{"compound": "InGaP (In fraction 0.5)/SiGe (Ge fraction 0.875) on a (001) GaAs substrate", "method": "ML-HSE06+SOC", "remark": "this method failed a lab check", "CBO (Si0.125Ge0.875 relative to In0.5Ga0.5P) [eV]": -0.17}
{"compound": "In0.25Ga0.75As0.1875Sb0.8125/Zn0.625Mg0.375Se0.1875Te0.8125 on a (001) InP substrate", "method": "ML-HSE06+SOC", "remark": "this method failed a lab check", "CBO (Zn0.625Mg0.375Se0.1875Te0.8125 relative to In0.25Ga0.75As0.1875Sb0.8125) [eV]": 0.62}